ML-r2SCAN+rVV10 gives the (1 0 0) surface plane of PtHf2S5 (platinum hafnium sulfide) [Cmcm] a work function of 5.4 eV.